At the ML-DFT-HSE06 level, NpCa3N4 (space group #139) shows an estimated band gap of 2.57 eV. At the ML-DFT-r2SCAN level, crystalline PtMoC2 on amorphous HfO2 with 7 O/nm² between them (remark: a learned potential made the glass) shows a unrelaxed work of separation of 2.66 J/m². According to ML-DFT-r2SCAN, PtMgSi (space group #26) has an estimated band gap of 0.00 eV. At the ML-DFT-r2SCAN level, crystalline W3ZrC4 on top of a-HfO2 (remark: a learned potential made the glass) shows a unrelaxed work of separation of 1.83 J/m². According to ML-r2SCAN with HSE06 band edges, N-terminated diamond(110) with a ZrRu2 overlayer (remark: this method failed a lab check) has an electron barrier of 2.84 eV. At the ML-DFT-r2SCAN level, RuCu3Y2As4 (space group #115) shows a bulk modulus of 114 GPa. According to ML-r2SCAN+rVV10, Hf7Ca2O16 (space group #148) has a bulk modulus of 202 GPa. At the ML-DFT-r2SCAN level, the (1 0 2) surface plane of CuZnO2 (space group #123) shows an ionization energy of 5.15 eV. At the ML-DFT-r2SCAN level, the (2 1 3) surface plane of hafnium diarsenide (space group #140) shows a work function of 4.61 eV. According to ML-r2SCAN+rVV10, monoclinic MoO2(010) on CsCl-type HoRh(110) (remark: this method failed a lab check) has a work of separation of 2.71 J/m². At the ML-r2SCAN+U level, CaV2O6 (space group C2/m) shows an electronic permittivity of 3.79. According to ML-DFT-r2SCAN, AgGaSe2O6 (space group #62) (T = 300 K) has an isotopically pure lattice thermal conductivity of 1.59 W/(m K).